| crystal | space group | case | theory | E$_{surf}$ [J/m²] |
|---|---|---|---|---|
| Bi$_{24}$RhTa$_{11}$ | C2 | (0 1 0) facet | ML-r²SCAN | 0.67 |
| Ta3Si | Cmcm | (111) surface | ML-r²SCAN | 2.75 |
| O$_4$ScW | P2$_1$/c | (0 0 1) facet | ML-r²SCAN+U | 1.33 |
| F$_2$O$_2$Zn | P2/c | (1 1 -1) facet | ML-r²SCAN+rVV10 | 0.31 |
| Cs2LiGaP2 | Ibam | (130) surface | ML-r²SCAN+rVV10 | 0.36 |
| B$_3$NO$_3$ | P6$_3$/mmc | (10-12) facet | ML-r²SCAN+rVV10 | 1.20 |
| HfZnGa2 | P4/mmm | (111) surface | ML-r²SCAN+rVV10 | 1.51 |
| Sr4CaSi2 | C2/c | (11-1) surface | ML-r²SCAN | 0.52 |